C2/m AlNbO4(001) on Cmcm ZrGe2(021)
functional: ML-r2SCAN+rVV10
minimum interfacial distance: 2.03 Å

cubic rubidium hexachloroplumbate (100) grown on orthorhombic Sr2PdO3 (001)
functional: ML-r2SCAN+rVV10
minimum interfacial distance: 2.88 Å

orthorhombic Ca3SiO (110) grown on α-SrUO4 (01-12), fit 2
functional: ML-r2SCAN+rVV10
minimum interfacial distance: 2.16 Å

cubic cobalt disilicide (110) grown on antiperovskite Ti3AlC (110)
functional: ML-r2SCAN+rVV10
minimum interfacial distance: 2.37 Å

Pnma Ir2Si(100) on P42/mnm SnO2(100)
functional: ML-r2SCAN+rVV10
minimum interfacial distance: 1.74 Å

wurtzite-stannite copper zinc silicon sulfide (010) grown on tin selenide (100) (Pnma)
functional: ML-r2SCAN+rVV10
minimum interfacial distance: 2.81 Å

orthorhombic perovskite SRO (100) grown on hexagonal niobium nitride (10-10)
functional: ML-r2SCAN+rVV10
minimum interfacial distance: 1.96 Å

cubic TiRu (111) grown on cubic trimolybdenum silicide (111)
functional: ML-r2SCAN+rVV10
minimum interfacial distance: 2.44 Å

Cu3Au-type PaIr3 (110) grown on tetragonal BST50 (100) [perovskite (110)]
functional: ML-r2SCAN+rVV10
minimum interfacial distance: 2.07 Å

Fd-3m YPt2(110) on Fm-3m CaS(100)
functional: ML-r2SCAN+rVV10
minimum interfacial distance: 2.50 Å

hexagonal tantalum disulfide (0001) grown on orthorhombic FeAl3Si2 (100)
functional: ML-r2SCAN+rVV10
minimum interfacial distance: 2.24 Å

Pbca ZnAs(001) on Pnnm NiSb2(110)
functional: ML-r2SCAN+rVV10
minimum interfacial distance: 2.42 Å

orthorhombic dicobalt silicide (100) grown on orthorhombic Cu3Sn (001)
functional: ML-r2SCAN+rVV10
minimum interfacial distance: 2.34 Å

hexagonal SrAg5 (10-10) grown on cubic lanthanum hafnate (110)
functional: ML-r2SCAN+rVV10
minimum interfacial distance: 2.35 Å

trigonal CaMg2As2 (0001) grown on olivine-type beryllium aluminate (101)
functional: ML-r2SCAN+rVV10
minimum interfacial distance: 1.97 Å

delafossite PtCoO2 (01-12) grown on monoclinic yttrium oxyorthogermanate (10-1)
functional: ML-r2SCAN+rVV10
minimum interfacial distance: 1.87 Å

P6/mmm LaZn5(10-10) on P21 Te2O5(001), fit 3
functional: ML-r2SCAN+rVV10
minimum interfacial distance: 1.97 Å

β-Mo2N (101) grown on monoclinic tantalum oxynitride (11-1)
functional: ML-r2SCAN+rVV10
minimum interfacial distance: 2.00 Å

Fm-3m KBr(100) on Pnnm InS(100)
functional: ML-r2SCAN+rVV10
minimum interfacial distance: 3.21 Å

tetragonal tantalum arsenide (101) grown on orthorhombic Sr3As4 (010)
functional: ML-r2SCAN+rVV10
minimum interfacial distance: 2.52 Å

indium monoselenide (0001) (P-6m2) grown on tetragonal zirconium silicon sulfide (001)
functional: ML-r2SCAN+rVV10
minimum interfacial distance: 3.51 Å

tetragonal lanthanum oxybromide (001) grown on cubic magnesium aluminate (110)
functional: ML-r2SCAN+rVV10
minimum interfacial distance: 2.64 Å

rhombohedral RbHoS2 (10-14) grown on tetragonal barium peroxide (001)
functional: ML-r2SCAN+rVV10
minimum interfacial distance: 2.33 Å

Pnma Co2Si(001) on Fd-3m HfMo2(111)
functional: ML-r2SCAN+rVV10
minimum interfacial distance: 2.40 Å